Estimated by a model fitted to DFT

ML-predicted r2SCAN+rVV10 gives rock-salt CdO(100)/chalcopyrite CaGeN2(001) a work of interfacial separation of 1.7 J/m². ML-predicted r2SCAN+rVV10 gives the interface between Ag(001) and YOF(0001) (rhombohedral oxyfluoride structure) (remark: this method failed a lab check: a work of adhesion's change between two substrates) a work of separation (WoS) of 0.5 J/m². ML-predicted r2SCAN+rVV10 predicts that orthorhombic Hf3AlN(010)/C15 NdPt2(110) has a work of interfacial separation of 4.2 J/m². ML-predicted r2SCAN+rVV10 gives hexagonal Zr5Si3(10-10)/tetragonal K2HgO2(001) (remark: this method failed a lab check: work of separation) a work of interfacial separation of 2.9 J/m². ML-predicted r2SCAN+rVV10 predicts that CaCu5-type ThIr5(11-21)/tetragonal ZrH2(101) has a work of interfacial separation of 3.5 J/m². ML-predicted r2SCAN+rVV10 gives orthorhombic Pd7Se4(110)/cubic MgAu(110) a work of interfacial separation of 2.1 J/m². ML-predicted r2SCAN+rVV10 gives Os(0001) on LaPO4(001) (monazite structure) (remark: this method failed a lab check: a work of adhesion's change between two substrates) a work of separation (WoS) of 1 J/m². ML-predicted r2SCAN+rVV10 gives monoclinic ZrSe3(001)/rhombohedral MgTiO3(01-12) a work of interfacial separation of 0.4 J/m². ML-predicted r2SCAN+rVV10 predicts that orthorhombic Ti9Se2(100)/orthorhombic Pt2Ge3(100) has a work of interfacial separation of 4.1 J/m². ML-predicted r2SCAN+rVV10 gives L12 VIr3(110)/cubic YB12(110) a work of interfacial separation of 4.8 J/m². ML-predicted r2SCAN+rVV10 predicts that tetragonal CuAu(001)/rhombohedral Zr3O(11-23) has a work of interfacial separation of 3.8 J/m². ML-predicted r2SCAN+rVV10 predicts that tetragonal ZrSiSe(001)/cubic CrN(100) (remark: this method failed a lab check: work of separation) has a work of interfacial separation of 0.7 J/m². ML-predicted r2SCAN+rVV10 gives Cmc21 HfGeTe4(010) on R-3m Bi2Se3(0001) a work of interfacial separation of 0.2 J/m². ML-predicted r2SCAN+rVV10 gives hexagonal Sc5Ge3(10-10)/α-Ga(100) a work of interfacial separation of 2.4 J/m². ML-predicted r2SCAN+rVV10 predicts that hexagonal Pt2Si3(10-10)/bcc Na(100) has a work of interfacial separation of 1.4 J/m². ML-predicted r2SCAN+rVV10 predicts that Fm-3m LuN(100) on I23 Bi12GeO20(100) has a work of interfacial separation of 1.3 J/m².